Calculated results with some random noise added

Formula; Symmetry; System; Method; Remark; Ε(0/-1) measured down from the conduction band edge [eV]
monoclinic HfO2; P21/c; extra, interstitial F atom beside Ba substituting for Hf; approximate HSE06; Ba_Hf–F_i can rearrange into a lower defect; 5.02